A fitted model's guesses.

MgBi₂ (No. 63) | ML-PBEsol + spin-orbit coupling | bulk resistivity at room temperature: 40 micro-ohm cm
Ba₄ZrMnBeSnSe₁₀ (No. 14) | ML-r²SCAN+rVV10 | shear elastic modulus: 22 GPa
W₃Al/a-HfO₂ interface | ML-DFT (r2SCAN) (remark: a learned potential made the glass; this method failed a lab check) | effective workfunction Φ_eff: 3.7 eV
LiCoC(013) surface (No. 62) | an ML model of the study of adsorption in HSE06 (starting from r²SCAN's structures) | HSE06 ΔE_ads(O): -0.8 eV